Cd(0001) deposited on tugarinovite-structured MoO2(010) by ML-r²SCAN+rVV10 (remark: this method failed a lab check) → work of separation 0.62 J/m²